Q: What does ML-r2SCAN+rVV10 with HSE06 band edges give for P42/mnm IrO2(100) on I-42d CuInS2(101) (remark: this method failed a lab check)?
A: The hole barrier is 0.71 eV.

Task: estimate the ML-r2SCAN+rVV10 with HSE06 band edges result for the Ru (0001) [P6_3/mmc]/KAlF4 (001) [P4/mbm] contact (remark: this method failed a lab check).
Answer: hole barrier 3.47 eV

Q: What does ML-r2SCAN+rVV10 with HSE06 band edges give for the Zn (10-10) [P6_3/mmc]/CdTe (110) [F-43m] contact (remark: this method failed a lab check)?
A: The hole barrier is 0.98 eV.

Task: estimate the ML-r2SCAN+rVV10 with HSE06 band edges result for the Ta3S2 (010) [Aem2]/Al4CO4 (010) [Cmc2_1] contact (remark: this method failed a lab check).
Answer: hole barrier 3.27 eV

Q: What does ML-r2SCAN+rVV10 with HSE06 band edges give for the YSi2 (001) [I4_1/amd]/InScN2 (100) [P-4m2] [zincblende (110)] contact (remark: this method failed a lab check)?
A: The hole barrier is 1.99 eV.

Q: What does ML-r2SCAN+rVV10 with HSE06 band edges give for the Ag (111) [Fm-3m]/AlAs (110) [F-43m] contact (remark: this method failed a lab check)?
A: The hole barrier is 1.05 eV.

Q: What does ML-r2SCAN+rVV10 with HSE06 band edges give for Im-3m Li(110) on Cmcm Sr3Sn2O7(100) (remark: this method failed a lab check)?
A: The hole barrier is 4.25 eV.

Q: What does ML-r2SCAN+rVV10 with HSE06 band edges give for the MoP (0001) [P-6m2]/CdSe (110) [F-43m] contact, lattice match 2 (remark: this method failed a lab check)?
A: The hole barrier is 1.58 eV.

Task: estimate the ML-r2SCAN+rVV10 with HSE06 band edges result for the HfB12 (110) [Fm-3m]/CdZnTe2 (100) [P-4m2] [zincblende (110)] contact (remark: this method failed a lab check).
Answer: hole barrier 0.95 eV

Q: What does ML-r2SCAN+rVV10 with HSE06 band edges give for the YGe3 (001) [Cmcm]/BaSnO3 (100) [Pm-3m] contact (remark: this method failed a lab check)?
A: The hole barrier is 3.17 eV.

Task: estimate the ML-r2SCAN+rVV10 with HSE06 band edges result for the Co2Si (100) [Pnma]/CdF2 (111) [Fm-3m] contact (remark: this method failed a lab check).
Answer: hole barrier 4.87 eV

Task: estimate the ML-r2SCAN+rVV10 with HSE06 band edges result for the HfTe2 (0001) [P-3m1]/HfO2 (110) [Pca2_1] contact (remark: this method failed a lab check).
Answer: hole barrier 2.11 eV

Q: What does ML-r2SCAN+rVV10 with HSE06 band edges give for Fddd TiGe2(111) on Cmc21 Si2N2O(110) (remark: this method failed a lab check)?
A: The hole barrier is 2.58 eV.

Task: estimate the ML-r2SCAN+rVV10 with HSE06 band edges result for the Pt3Ge2 (001) [Pnma]/LiF (100) [Fm-3m] contact (remark: this method failed a lab check).
Answer: hole barrier 5.45 eV

Task: estimate the ML-r2SCAN+rVV10 with HSE06 band edges result for the Mo5Ge3 (101) [I4/mcm]/CuGaS2 (110) [I-42d] contact (remark: this method failed a lab check).
Answer: hole barrier 1.19 eV

Task: estimate the ML-r2SCAN+rVV10 with HSE06 band edges result for the RuAl (100) [Pm-3m]/AlAs (100) [F-43m] contact, lattice match 2 (remark: this method failed a lab check).
Answer: hole barrier 0.99 eV

Q: What does ML-r2SCAN+rVV10 with HSE06 band edges give for the ZrS (001) [P4/nmm]/La2SiO5 (100) [P2_1/c] contact, lattice match 2 (remark: this method failed a lab check)?
A: The hole barrier is 3.87 eV.

Task: estimate the ML-r2SCAN+rVV10 with HSE06 band edges result for the Pd13Te3 (100) [Fd-3m]/AlInP2 (001) [P-4m2] [zincblende (100)] contact (remark: this method failed a lab check).
Answer: hole barrier 1.02 eV

Q: What does ML-r2SCAN+rVV10 with HSE06 band edges give for the TiSi2 (021) [Cmcm]/BaSiN2 (010) [Cmce] contact (remark: this method failed a lab check)?
A: The hole barrier is 0.42 eV.

Task: estimate the ML-r2SCAN+rVV10 with HSE06 band edges result for the LuMg (100) [Pm-3m]/BeS (110) [F-43m] contact (remark: this method failed a lab check).
Answer: hole barrier 3.00 eV

Task: estimate the ML-r2SCAN+rVV10 with HSE06 band edges result for P63/mmc Ti2AlC(0001) on F-43m NbFeSb(110) (remark: this method failed a lab check).
Answer: hole barrier 0.81 eV

Q: What does ML-r2SCAN+rVV10 with HSE06 band edges give for P-6m2 WN(10-10) on P21/c HfO2(10-1), fit 3 (remark: this method failed a lab check)?
A: The hole barrier is 3.43 eV.

Task: estimate the ML-r2SCAN+rVV10 with HSE06 band edges result for Fm-3m Ag(110) on R-3m NaLuS2(10-14) (remark: this method failed a lab check).
Answer: hole barrier 2.36 eV

Q: What does ML-r2SCAN+rVV10 with HSE06 band edges give for the Li (111) [Im-3m]/ScAlN2 (110) [Pmc2_1] [wurtzite (10-10)] contact (remark: this method failed a lab check)?
A: The hole barrier is 2.76 eV.